These calculated values have been blurred a little, so none is exact.

When ZrNCl on MoSi2N4 is treated with approximate r2SCAN+rVV10 with HSE06 band edges, the barrier height for electrons going from MoSi2N4 to ZrNCl is about -0.7 eV.
At the approximate r2SCAN+rVV10 with HSE06 band edges level, the barrier height for electrons going from WSi2N4 to HfS3 for a HfS3/WSi2N4 van der Waals heterostructure is -1.76 eV.
The approximate r2SCAN+rVV10 with HSE06 band edges barrier height for electrons going from Mo0.75W0.25Se2 to GaS for a GaS/Mo0.75W0.25Se2 van der Waals heterostructure is about 0.47 eV.
The approximate r2SCAN+rVV10 with HSE06 band edges number for the barrier height for electrons going from Bi2Te3 to LaOBr of a LaOBr/Bi2Te3 van der Waals heterostructure is 2.37 eV.
Modelling a Mo0.25W0.75Se2/MoSeS van der Waals heterostructure with approximate r2SCAN+rVV10 with HSE06 band edges, one finds that the barrier height for electrons going from MoSeS to Mo0.25W0.75Se2 is 0.95 eV.
What does approximate r2SCAN+rVV10 with HSE06 band edges give for the barrier height for electrons going from MoSi2N4 to LaOCl of LaOCl on MoSi2N4? about 1.57 eV.
For SnSe2 on HfSe3, approximate r2SCAN+rVV10 with HSE06 band edges gives the barrier height for electrons going from HfSe3 to SnSe2 as -0.37 eV.
Property: barrier height for electrons going from WS2 to PbBi2Te4; system: a PbBi2Te4/WS2 van der Waals heterostructure; approximate r2SCAN+rVV10 with HSE06 band edges value: -0.76 eV.
Method: approximate r2SCAN+rVV10 with HSE06 band edges; property: barrier height for electrons going from MgCl2 to LaOCl; structure: a LaOCl/MgCl2 van der Waals heterostructure; value: about -0.3 eV.
This section concerns a HfSeS/ZrS2 van der Waals heterostructure, whose barrier height for electrons going from ZrS2 to HfSeS in approximate r2SCAN+rVV10 with HSE06 band edges is about 0.3 eV.
If you need the barrier height for electrons going from PtS2 to Mo0.5W0.5S2 for a Mo0.5W0.5S2/PtS2 van der Waals heterostructure, approximate r2SCAN+rVV10 with HSE06 band edges gives about 0.1 eV.
The approximate r2SCAN+rVV10 with HSE06 band edges functional places the barrier height for electrons going from WS2 to WSSe for a WSSe/WS2 van der Waals heterostructure at about 0.62 eV.
For PtS2 on Mo0.5W0.5Te2, the barrier height for electrons going from Mo0.5W0.5Te2 to PtS2 expected from approximate r2SCAN+rVV10 with HSE06 band edges is about -1.1 eV.
Checked the approximate r2SCAN+rVV10 with HSE06 band edges barrier height for electrons going from ZrSeS to WTeSe for a WTeSe/ZrSeS van der Waals heterostructure and got about 0.68 eV.
